However they are worded, all statements below give machine-learned estimates of the named method's results, not calculations or measurements. Some random noise has been added.

For the relaxed interfacial work of separation of the Tl(0001)/B-terminated TaB2(0001) (aluminium diboride structure) stack with H at 10.8 atoms per nm² between the layers (remark: this method has passed no lab check, and failed one on pairs that react), ML-predicted r2SCAN+rVV10 yields about 0.58 J/m2.
Using ML-predicted HSE06 hybrid DFT, we find that the trap binding energy (last interstitial only, all species neutral, positive if trapped) for diamond cubic elemental silicon containing the S_i defect attached to a cluster of four Sb substituted next to a vacancy is 0.4 eV.
[ML-predicted HSE06 hybrid DFT] The interstitial binding energy (relative to the existing neutral cluster and a distant neutral interstitial, positive if bound) for the complex formed when the O interstitial joins a vacancy whose nearest neighbours include two Bi in elemental silicon (Si) is about 2.2 eV.
The ML-predicted HSE06 hybrid DFT Eb (isolated defects minus complex) for neutral pair from neutral constituents for a defect pair of S substituting for O and Mn substituting for Zr in baddeleyite (ZrO2) is about 2.1 eV.
Going by ML-predicted r2SCAN+rVV10, the relaxed separation work for the Al3Sc(111)/IrO2(110) (rutile structure) boundary decorated with Mn at an areal density of 11.7 nm^-2 (remark: this method has passed no lab check, and failed one on pairs that react) should be 3.8 J/m2.
Evaluating the interstitial trapping energy (energy before capture minus energy after, neutral charge states throughout) for diamond cubic Si (Fd-3m) containing the B_i defect attached to a dopant-vacancy complex of composition B4V with ML-predicted HSE06 hybrid DFT gives about 4.0 eV.
Modelling a single Cl interstitial at the junction of TaB2 and Si(110) (remark: an idealized interface) with ML-predicted r2SCAN meta-GGA, one finds that the interfacial segregation energy is about -0.8 eV.
For a strontium-for-boron substitution next to an arsenic monovacancy (SrB–VAs) in zincblende boron monoarsenide, the binding energy (positive if they attract) (between neutral defects) expected from ML-predicted HSE06 hybrid DFT is about 4.75 eV.
The entry for a film of TiN(001) on Mo2C(111) (ζ-Fe2N structure) with 13.6 atoms/nm² of Mn at the interface (remark: this method has passed no lab check, and failed one on pairs that react) records the ML-predicted r2SCAN+rVV10 interfacial work of separation (both surfaces relaxed, impurity retained by the one that binds it more strongly) as 4.71 J/m2.
When SiC(10-10) (4H structure) covered first with 1.1e15 atoms/cm² of S and then with Rh(001) (remark: this method failed its lab check) is treated with ML-predicted r2SCAN+rVV10, the work of separation (relaxed, with the impurity staying on whichever surface gives the lower energy) is 1.2 J/m2.
When a complex of substitutional Be and substitutional Mn in C (#227) is treated with ML-predicted HSE06 hybrid DFT, the binding energy (positive if they attract) (between neutral defects) is 1.8 eV.
The ML-predicted HSE06 hybrid DFT number for the binding energy (positive if they attract) (between neutral defects) of Mn<sub>Ge</sub>-Mn<sub>i</sub> in diamond-cubic Ge is 2.3 eV.
For reference, the ML-predicted HSE06 hybrid DFT total binding energy for the vacancy-dopant cluster AsN3V in diamond cubic Si (remark: all defects neutral) is 9.5 eV.
ML-predicted r2SCAN meta-GGA puts the relaxed work of separation for B-terminated TiB2(0001) (aluminium diboride structure) covered first with B at 0.56 monolayer coverage and then with Ir(111) (remark: not checked against measurements) at about 3.3 J/m2.
We consider vanadium on Ge's site next to interstitial Zr in zinc-blende SiGe (F-43m, an ordered alloy), for which the ML-predicted HSE06 hybrid DFT binding energy E$_{b}$ (positive = bound) for neutral pair from neutral constituents is 2.1 eV.
Result for Se on O's site next to interstitial B in InGaZnO4 (P2/m, an ordered alloy), ML-predicted HSE06 hybrid DFT level, binding energy (positive if they attract) (between neutral defects): -0.1 eV.
ML-predicted r2SCAN meta-GGA | the GdSi2/Si(001) heterointerface hosting Ti at an interstitial site (remark: an idealized interface) | dopant segregation energy (best interface site relative to the semiconductor interior, negative if the interface is preferred) | -2.7 eV
